Estimates for ideal, clean interfaces

{"formula": "Fm-3m Co(100) on Pnma TiSi(001)", "xc": "ML-r2SCAN+rVV10", "ideal work of separation [J/m^2]": 3.77}
{"formula": "rhombohedral Zr₃O (0001)/monoclinic MoO₂ (010) interface", "xc": "ML-r2SCAN+rVV10", "ideal work of separation [J/m^2]": 4.33}
{"formula": "I41/amd Sn(110) on Fm-3m SrCl2(111)", "xc": "ML-r2SCAN+rVV10", "remark": "this method failed a lab check: work of separation", "ideal work of separation [J/m^2]": 0.28}
{"formula": "P63/mmc WSe2(0001) on I4mm Pb2ZrTiO6(100) [perovskite (110)]", "xc": "ML-r2SCAN+rVV10", "ideal work of separation [J/m^2]": 0.35}
{"formula": "cubic ScAs (100)/tetragonal BaMoO₄ (001) interface", "xc": "ML-r2SCAN+rVV10", "remark": "this method failed a lab check: work of separation", "ideal work of separation [J/m^2]": 1.19}
{"formula": "hexagonal Tm (101̄0)/orthorhombic Hf₃AlN (010) interface", "xc": "ML-r2SCAN+rVV10", "ideal work of separation [J/m^2]": 3.2}
{"formula": "L10 MnPt (001)/tetragonal Ca₄As₂O (001) interface", "xc": "ML-r2SCAN+rVV10", "remark": "this method failed a lab check: work of separation", "ideal work of separation [J/m^2]": 1.49}
{"formula": "P21/c MoO2(10-1) on Pm-3m YMg(111)", "xc": "ML-r2SCAN+rVV10", "ideal work of separation [J/m^2]": 3.67}
{"formula": "Al-ended 211 MAX-type Ti₂AlN (0001)/Pd (001) interface", "xc": "ML-r2SCAN+rVV10", "remark": "this method has passed no lab check, and failed one on pairs that react", "ideal work of separation [J/m^2]": 5.06}
{"formula": "orthorhombic MgB₄ (100)/cubic GeTe (111) interface", "xc": "ML-r2SCAN+rVV10", "ideal work of separation [J/m^2]": 0.98}
{"formula": "orthorhombic CsS (010)/cubic KCl (100) interface", "xc": "ML-r2SCAN+rVV10", "ideal work of separation [J/m^2]": 0.16}
{"formula": "cubic Mo₃Si (110)/hexagonal NbN (101̄1) interface", "xc": "ML-r2SCAN+rVV10", "ideal work of separation [J/m^2]": 4.84}
{"formula": "monoclinic MgWO₄ (010)/tetragonal CuGaSe₂ (101) interface", "xc": "ML-r2SCAN+rVV10", "ideal work of separation [J/m^2]": 0.39}
{"formula": "cubic ThN (100)/cubic Fe (110) interface", "xc": "ML-r2SCAN+rVV10", "ideal work of separation [J/m^2]": 2.67}
{"formula": "P6/mmm BaAg5(11-21) on I4/mmm TiAl3(112)", "xc": "ML-r2SCAN+rVV10", "ideal work of separation [J/m^2]": 1.97}
{"formula": "tetragonal Fe₂B (101)/CsCl-type HoHg (111) interface", "xc": "ML-r2SCAN+rVV10", "ideal work of separation [J/m^2]": 2.93}
{"formula": "Nb-ended 211 MAX-type Nb₂AlC (0001)/Sr (111) interface", "xc": "ML-r2SCAN+rVV10", "remark": "this method has passed no lab check, and failed one on pairs that react", "ideal work of separation [J/m^2]": 2.08}
{"formula": "tetragonal MoSi₂ (110)/cubic ScSe (100) interface", "xc": "ML-r2SCAN+rVV10", "ideal work of separation [J/m^2]": 1.94}
{"formula": "Fd-3m LaRh2(110) on I-42d ZnGeP2(110)", "xc": "ML-r2SCAN+rVV10", "remark": "this method failed a lab check: work of separation", "ideal work of separation [J/m^2]": 2.83}
{"formula": "cubic Ca (100)/hexagonal LaZn₅ (101̄0) interface", "xc": "ML-r2SCAN+rVV10", "ideal work of separation [J/m^2]": 1.88}
{"formula": "cubic RuAl (110)/orthorhombic V₂B₃ (010) interface", "xc": "ML-r2SCAN+rVV10", "ideal work of separation [J/m^2]": 4.91}
{"formula": "cubic Sc₄C₃ (110)/rhombohedral LaSb₅O₁₂ (101̄4) interface", "xc": "ML-r2SCAN+rVV10", "ideal work of separation [J/m^2]": 3.54}
{"formula": "I4/m Hf5Te4(100) on Fm-3m Pt(100)", "xc": "ML-r2SCAN+rVV10", "ideal work of separation [J/m^2]": 3.32}
{"formula": "CsCl-type TmTl (111)/cubic K₂O (110) interface", "xc": "ML-r2SCAN+rVV10", "remark": "this method failed a lab check: work of separation", "ideal work of separation [J/m^2]": 1.49}